Surrogate-model predictions

molybdenite (MoS₂) (space group P6₃/mmc, No. 194), Clᵢ-Mg_Mo associate
functional: surrogate HSE06
binding energy (positive if they attract) (Mg_Mo(-2) + Cl_i(0) → Mg_Mo–Cl_i(-2)): 1.69 eV

GaAs, Ti_Ga-Sr_Ga associate
functional: estimated HSE06
binding energy (positive if they attract) (Sr_Ga(-1) + Ti_Ga(0) → Sr_Ga–Ti_Ga(-1)): 0.11 eV

sphalerite (ZnS), Ta_Zn-La_Zn associate
functional: ML-predicted HSE06
binding energy (positive if they attract) (between neutral defects): 0.92 eV

HfZrO4 (space group Pc), La on Hf's site next to a vacancy of Hf, an ordered alloy
functional: surrogate HSE06
remark: shallow levels aren't counted
transition level below conduction band (0/-1): 4.49 eV

theta-Al₂O₃, Hᵢ-P_O associate
functional: surrogate HSE06
binding energy (positive if they attract) (P_O(+3) + H_i(+1) → P_O–H_i(+4)): -1.03 eV

monoclinic HfO₂ (space group P2₁/c, No. 14), Y_Hf-In_Hf associate
functional: ML-HSE06
binding energy (positive if they attract) (between neutral defects): 1.06 eV

ZnO, S_O-Ba_Zn associate
functional: ML-HSE06
remark: shallow levels aren't counted
transition level above valence band (+2/0): 0.44 eV

Ge, F_Ge-Ba_Ge associate
functional: estimated HSE06
binding energy (positive if they attract) (Ba_Ge(0) + F_Ge(+1) → Ba_Ge–F_Ge(+1)): 3.17 eV

argutite (GeO₂), vanadium in an interstitial position complexed with Nb incorporated on the Ge sublattice
functional: ML-HSE06
remark: shallow levels aren't counted
transition level above valence band (+1/0): 3.47 eV

romarchite (SnO), Feᵢ-S_O associate
functional: surrogate HSE06
binding energy (positive if they attract) (between neutral defects): 0.1 eV

CuAu-I ordered InGaAs2 (space group P-4m2), Br on As's site next to a vacancy of As, an ordered alloy
functional: estimated HSE06
binding energy (positive if they attract) (Br_As(+2) + v_As(+1) → Br_As–v_As(+3)): -0.33 eV

AlN, Fe_Al-As_N associate
functional: ML-estimated HSE06
remark: shallow levels aren't counted
transition level above valence band (+4/+3): 0.09 eV

Si, Liᵢ-Pd_Si associate
functional: ML-estimated HSE06
binding energy (positive if they attract) (Pd_Si(-1) + Li_i(+1) → Pd_Si–Li_i(0)): 0.68 eV

rhombohedral AlLaO₃ (space group R3̄c, No. 167), In_La-B_La associate
functional: surrogate HSE06
remark: shallow levels aren't counted
transition level above valence band (+1/0): 0.53 eV

InGaZnO4 (space group P2/m), Mn on Ga's site next to N on O's site, an ordered alloy
functional: ML-HSE06
binding energy (positive if they attract) (Mn_Ga(+1) + N_O(+4) → Mn_Ga–N_O(+5)): -0.6 eV

HfSiO4 (space group I41/amd), N on O's site next to interstitial Cu
functional: estimated HSE06
binding energy (positive if they attract) (N_O(-1) + Cu_i(-1) → N_O–Cu_i(-2)): 0.2 eV

ZnSe, Pt interstitial migration, neutral
functional: surrogate r2SCAN
migration barrier: 0.63 eV

4H-SiC (space group P6₃mc, No. 186), Kᵢ-Al_C associate
functional: surrogate HSE06
remark: shallow levels aren't counted
transition level below conduction band (+1/0): 2.15 eV

cubic Sc₂O₃, Kᵢ-F_O associate
functional: estimated HSE06
remark: shallow levels aren't counted
transition level below conduction band (0/-2): 0.06 eV

ceria (CeO₂) (space group Fm3̄m, No. 225), In_Ce-B_Ce associate
functional: ML-predicted HSE06
remark: shallow levels aren't counted
transition level above valence band (-2/-3): 3.48 eV

2H-WSe₂, P_Se-Hf_W associate
functional: ML-predicted HSE06
binding energy (positive if they attract) (Hf_W(-1) + P_Se(-1) → Hf_W–P_Se(-2)): -0.4 eV

BN (space group P6₃/mmc, No. 194), Br interstitial migration, hexagonal, +3 charge state
functional: surrogate r2SCAN
migration barrier: 0.66 eV

β-Ga2O3 (space group C2/m), Y on Ga's site next to interstitial K
functional: surrogate HSE06
binding energy (positive if they attract) (Fermi level at the conduction band's bottom): 0.1 eV

zinc-blende InP (space group F-43m), As on In's site next to Ca on In's site
functional: estimated HSE06
remark: shallow levels aren't counted
transition level below conduction band (0/-1): 0.19 eV